- Zn2InTaN4 (Pmn21), (230) surface: ML-r²SCAN ionization energy 5.45 eV
- monoclinic N4O12TiZr (Cm), (111) face: ML-r²SCAN+U ionization energy 7.63 eV
- Ga2TlAsS3 (Cm), (010) surface: ML-r²SCAN+rVV10 ionization energy 5.78 eV
- rhombohedral O3TiZn (R-3), (0001) face: ML-r²SCAN+U ionization energy 6.68 eV